These calculated values have been blurred a little, so none is exact

crystal	case	theory	remark	result
3C-SiC	nearest-neighbor pair of a missing C atom and P replacing a Si atom	approximate HSE06	-	reaction energy gain for P_Si(+1) + v_C(0) → P_Si–v_C(+1) 0.56 eV
hexagonal GaN	nearest-neighbour pair of the N vacancy and a single S atom replacing N	approximate HSE06	S_N–v_N(+4) may not be converged; at or just beyond a band edge in HSE06	+4/+2 ionization level above the VBM -0.26 eV
Hf0.5Zr0.5O2 in hafnia's polar orthorhombic form, with Hf and Zr in alternate (001) planes	nearest-neighbour configuration of Sr occupying one Hf site and one Mg atom in place of a host Hf atom	approximate HSE06	the host may rearrange around Mg_Hf–Sr_Hf(+2); the host may rearrange around Mg_Hf–Sr_Hf(+1)	location of ε(+2/+1) above the valence band edge -0.04 eV
AlN	mobile interstitial Ti [+2], wurtzite, unpaired electrons: 2	approximate HSE06	r2SCAN's barrier changed by +0.32 eV from the smaller supercell to the larger, so it may not be converged in the cell's size; The lowest form's or the saddle's largest moves, in the smaller cell and then in HSE06, add up to over 0.8 Å, so HSE06's value is less sure	migration energy (within the (0 0 1) plane) 2.38 eV
monoclinic HfO2	tungsten substituting for hafnium	approximate HSE06	some electrons of W_Hf(-3) may be the host's own	-1/-3 level relative to the VBM 5.11 eV
bixbyite In2O3	1NN complex of Zn at a site normally held by In with N substituting for O	approximate HSE06	-	transition level for +1/-1 relative to the VBM 2.17 eV
α-Al2O3	calcium in place of one aluminum atom paired with magnesium on the aluminum site	approximate HSE06	the host may rearrange around Ca_Al–Mg_Al(+1)	+1/0 transition level relative to the CBM (downward) 7.25 eV
rock-salt MgO	Sc on the Mg sublattice with one Na atom in place of a host Mg atom as its nearest neighbour	approximate HSE06	-	fixed-charge binding energy (q = 0) 1.09 eV